Output of a DFT surrogate for possibly hypothetical materials (not simulated directly)

## Na4CrPt3Se8 [R-3m]
ML-r2SCAN results
m_h*: 1.89 m0

## non-crystalline Y0.58Pb0.42O1.07N0.15
ML-r2SCAN+rVV10 results
remark: a learned potential made the glass
mass per unit volume: 6.54 g/cm^3

## amorphous Al51Se49 oxynitride with 28% N
ML-r2SCAN with HSE06's shift results
remark: a learned potential made the glass; this method failed a lab check
estimated E_Tauc: 3.90 eV

## PaIr2Ga (10-10) [P63/mmc]
ML-r2SCAN results
E_vac − E_F: 4.06 eV